Values estimated by a neural network for possibly hypothetical materials (not first-principles results)

Q: What does ML-r²SCAN+U and HSE06 give for CdMnO3 [C2/c]?
A: The static k value is 15.1.

Q: What does ML-HSE06 give for Mn on Ca's site in Ca4Si2O7F2 [P21/c] (remark: further charges may be stable)?
A: The transition level ε(+/0) measured from the VBM is 1.94 eV.